At the ML-r2SCAN+rVV10 level, Cs6PbI8 in Pa-3 shows a distance to the next conduction band of 0.03 eV.
According to ML-r2SCAN+rVV10, Be(0001) on CaTiO3(001) (orthorhombic perovskite structure) (remark: this method failed a lab check) has a contact angle of 114 degrees.
According to ML-DFT (r2SCAN), Au12In2Zn5Mn in I4/mmm has a spin polarisation of current of 15 %.
According to ML-HSEsol, of the electrons alone, at long wavelengths, V2RbPS10 in Pc has a refractive index of 2.21.